Estimates from a network trained on simulations (not simulated directly).

According to ML-DD-RSH-CAM, a missing As atom (v<sub>As</sub>) in BaSr<sub>6</sub>ZnSn<sub>2</sub>As<sub>8</sub> in No. 34 (remark: further charges may be stable) has a (-/0) CTL above the VBM of 1.06 eV. According to ML-r²SCAN, Y<sub>2</sub>UO<sub>6</sub> (yttrium uranium oxide) in No. 162 (temperature: 300) has an isotopically pure average lattice thermal conductivity at room temperature (r2SCAN, BTE) of 8.6 W/(m K). According to an ML model of the study of a defect (r2SCAN+rVV10, against HSE06's band edges), interstitial Ag (Ag<sub>i</sub>) in RbNaHfCl<sub>6</sub> (rubidium sodium hafnium chloride) in No. 163 (remark: further charges may be stable) has an E<sub>form</sub> (mid-gap Fermi level, growth conditions favoring the defect) of 0.60 eV. According to ML-r2SCAN with hybrid band edges, a-Al<sub>0.5</sub>Ti<sub>0.5</sub>O<sub>1.27</sub>N<sub>0.32</sub>/InAlAs<sub>2</sub> (remark: a learned potential made the glass; this method failed a lab check) has a conduction band discontinuity (insulator minus the semiconductor) of 0.62 eV. At the ML model of a dielectric-dependent hybrid with spin–orbit coupling level, β-Al0.5In0.25Ga1.25O3/β-Al0.5Ga1.5O3 on β-AlIn0.25Ga0.75O3(010) (remark: this method failed a lab check) shows a valence band lineup (first layer measured from the second layer) of 0.04 eV. According to ML-r2SCAN+rVV10, bilayer NbRuS<sub>4</sub> (remark: this method failed a lab check) has a W<sub>sep</sub> of 0.373 J m-2. At the ML-HSE06 with spin–orbit coupling level, Zn0.375Cd0.625S0.0625Se0.9375/AlP on ZnS0.25Te0.75(110) (remark: this method failed a lab check) shows a conduction band lineup (second layer measured from the first layer) of 0.31 eV. At the ML-HSE level, Na<sub>2</sub>PdCl<sub>4</sub> (sodium palladium chloride) in No. 64 shows a high-frequency dielectric constant of 2.95. According to an ML model of a dielectric-dependent hybrid with spin–orbit coupling, the interface of β-Al<sub>0.5</sub>In<sub>0.25</sub>Ga<sub>1.25</sub>O<sub>3</sub> with β-Al<sub>1.25</sub>In<sub>0.5</sub>Ga<sub>0.25</sub>O<sub>3</sub>, coherently strained to (010)-oriented β-AlGaO<sub>3</sub> (remark: this method failed a lab check) has a conduction band lineup (second layer measured from the first layer) of 0.13 eV. At the ML-r²SCAN level, a (331) slab of Ti<sub>6</sub>Hf<sub>6</sub>MgAl intermetallic in No. 12 shows an E<sub>vac</sub> − E<sub>F</sub> of 3.85 eV. According to ML-HSE, Ta<sub>4</sub>TiSn<sub>5</sub>Se<sub>6</sub>S<sub>7</sub> in No. 194 has a predicted energy band gap of 0.00 eV. According to ML-r²SCAN, CsAgSiF6 in Immm has an E<sub>f</sub> of -2.95 eV/atom. According to ML-r²SCAN, a-Si<sub>30.9</sub>Ba<sub>10.8</sub>O<sub>29.7</sub>N<sub>28.6</sub> (remark: a learned potential made the glass) has a zero-frequency dielectric constant of 9.7. At the ML-r²SCAN level, a (0001) slab of Sr<sub>2</sub>RhAu intermetallic in No. 160 shows a r2SCAN-calculated oxygen adsorption energy ΔE_O of -1.47 eV. At the ML-r²SCAN level, NaMgScWO<sub>6</sub> in No. 4 shows a conduction-band effective mass of 4.3 m_0. According to ML-r²SCAN, Ta<sub>3</sub>Mn<sub>4</sub>Nb<sub>6</sub>Al<sub>3</sub>Mo<sub>15</sub> in No. 139 has a shear modulus G of 94 GPa. According to ML-r²SCAN, a (01-12) slab of Pt<sub>3</sub>GaGe (platinum gallium germanide) in No. 155 has an E<sub>vac</sub> − E<sub>F</sub> of 4.90 eV. According to ML-r2SCAN+rVV10 with HSE06 band edges, cubic ScAl<sub>3</sub>(110)/rhombohedral RbLaO<sub>2</sub>(0001) (remark: this method failed a lab check) has an electron injection barrier of 4.21 eV. At the ML-r2SCAN+rVV10 level, tetragonal NdOCl(001) on hexagonal Pt<sub>2</sub>Si<sub>3</sub>(0001) (remark: this method failed a lab check) shows an ideal work of separation of 0.53 J m-2. At the ML-r2SCAN+rVV10 level, amorphous Al79Mo21 oxynitride with 7% N (remark: a learned potential made the glass) shows a volumetric mass density of 3.94 g/cc. At the ML-r2SCAN with HSE06 band edges level, Mo5Si3 on β-Ga2O3(100) (remark: this method failed a lab check) shows an electron injection barrier of 0.37 eV. At the ML-r2SCAN+rVV10 level, C<sub>10</sub>H<sub>12</sub>F<sub>6</sub>NO<sub>2</sub>P in No. 2 shows an E<sub>f</sub> of -0.80 eV/atom. According to ML-r²SCAN, YPaO<sub>4</sub> (yttrium protactinium oxide) in No. 141 has a bulk elastic modulus of 211 GPa. According to ML-r2SCAN and r2SCAN+rVV10, Mg<sub>3</sub>O<sub>2</sub>S in No. 164 has a static k value of 12.2.